Estimated by a model fitted to DFT

| Crystal | System | Functional | Result |
|---|---|---|---|
| polar orthorhombic HfO2 | Li atom at an interstitial site beside Mo at a Hf site | estimated HSE06 | binding energy associated with Mo_Hf(-3) + Li_i(+1) → Mo_Hf–Li_i(-2) 1.22 eV |
| 4H-SiC | one Pt atom in place of a host C atom immediately neighbouring the Si monovacancy | ML-HSE06 | energy gain upon Pt_C(+1) + v_Si(-1) → Pt_C–v_Si(0) 5.88 eV |